Machine-learning estimates, not calculations

Formula; Theory; Remark; Work of separation [J/m²]
orthorhombic iron monoboride (210)/rhombohedral nickel(II) sulfide (112̄0) interface; ML-r2SCAN+rVV10; -; 1.98
cobalt aluminide (110) on a zinc aluminate (001) substrate; ML-r2SCAN+rVV10; this method failed a lab check: a work of adhesion's change between two substrates; 1.28